Neural-network predictions for possibly hypothetical materials (not calculations).

In$_{2}$CoI$_{5}$ (Pnma) by ML-r2SCAN+U -> hole mass 1.50 m_e
NaPtRhO$_{4}$ (Pmmn) by ML-DFT-r2SCAN -> shear modulus 40.4 GPa
Ca2Bi10O17 (P1) by ML-r2SCAN+rVV10 (remark: without LO-TO splitting) -> highest zone-center phonon 666 cm-1
RbK2InBr4 (P2/m) by ML-r2SCAN+rVV10 -> hole mass 4.3 m_e
Cu$_{3}$TaO$_{4}$ (P$\bar{4}$3m), (100) surface by an ML model of the study of adsorption in HSE06+D4 (starting from r2SCAN+rVV10's structures) -> adsorption energy of S by HSE06+D4 0.12 eV
crystalline Sn$_{3}$TiC$_{4}$/HfO$_{2}$ interface, with 7 O/nm² at the interface by ML-DFT-r2SCAN (remark: a learned potential made the glass) -> unrelaxed work of separation 2.61 J/m²
gallium (Ga) (I4/mmm), isolated S impurity by ML-DFT-r2SCAN -> heat of solution from its element 0.49 eV
palladium dioxide (PdO$_{2}$) (I4/m) by ML-r2SCAN+U and HSE06 -> static dielectric constant 9.7
37Ta$_{2}$O$_{5}$–47.9TiO$_{2}$–15.1ZrO$_{2}$ glass (mol%) by ML-DFT-r2SCAN (remark: a learned potential made the glass) -> static dielectric constant 22.5
La$_{5}$Sc$_{4}$Ti$_{9}$Ir$_{6}$W$_{15}$ (P4/mmm), (110) surface by ML-DFT-r2SCAN -> work function 3.71 eV
LaSc2Ni9 (R-3m), (0001) surface by ML-DFT-r2SCAN -> surface energy 1.77 J/m2
YMg$_{2}$TaNb$_{5}$Mo$_{6}$ (P$\bar{1}$) by ML-DFT-r2SCAN -> bulk modulus 140 GPa
Ag$_{3}$Pd (Pm$\bar{3}$m), (211) surface by ML-DFT-r2SCAN -> work function 4.43 eV
GaHf$_{2}$SbSeS (P$\bar{4}$m2) by ML-DFT-r2SCAN -> formation energy -1.01 eV/atom
K$_{2}$SnTe$_{2}$ (Cmc2$_{1}$) by ML-r2SCAN+rVV10 -> formation energy -0.89 eV/atom
80.2SiO$_{2}$–14.4Ta$_{2}$O$_{5}$–5.4Al$_{2}$O$_{3}$ glass (mol%) by ML-DFT-r2SCAN (remark: a learned potential made the glass) -> formation energy -2.94 eV/atom
Cu$_{3}$Si/ZrO$_{2}$ interface by ML-DFT-r2SCAN (remark: a learned potential made the glass) -> unrelaxed work of separation 1.17 J/m²
Mg$_{5}$Tl$_{2}$Ga$_{3}$Fe$_{5}$O$_{20}$ (P$\bar{1}$), (010) surface, from the bulk band edges by ML-r2SCAN+U -> ionization potential 6.19 eV
BiAs$_{7}$P$_{7}$N (Pmmn) by ML-DFT-HSE06 -> predicted band gap 0.12 eV
Ir$_{3}$Te$_{2}$ (R32), (10$\bar{1}$1) surface by ML-RPBE -> adsorption energy of Cl by RPBE -0.31 eV
LaCuAl (Pnma) by ML-DFT-r2SCAN -> predicted band gap 0.00 eV
Mo$_{17}$Se$_{67}$Te$_{16}$ glass by ML-r2SCAN+D3 (remark: a learned potential made the glass) -> formation energy -0.25 eV/atom
Ga2GeAs2 (R3m), (11-20) surface, from the bulk band edges by ML-DFT-r2SCAN -> ionization potential 4.83 eV
74.1SiO$_{2}$–24.4SnO$_{2}$–1.5K$_{2}$O glass (mol%) by ML-r2SCAN with HSE06's shift (remark: a learned potential made the glass; this method failed a lab check) -> predicted Tauc gap 4.54 eV